Machine-learning estimates, not calculations

the Pd (001)/SnO (001) interface was studied in surrogate r2SCAN+rVV10 (remark: this method failed a lab check: a work of adhesion's change between two substrates), where its interfacial work of separation equals 2.28 J/m^2.